# Predictions of a model fitted to DFT for real and hypothetical materials

ML-r2SCAN with HSE06's shift gives amorphous Zr₀.₈₂Ti₀.₁₈Ox (remark: a learned potential made the glass; this method failed a lab check) a predicted Tauc gap of 4.44 eV. ML-r2SCAN with HSE06's shift predicts that amorphous Si₀.₆₁Zr₀.₃₂Ta₀.₀₇O₂.₀₄ (remark: a learned potential made the glass; this method failed a lab check) has a predicted Tauc gap of 5.60 eV.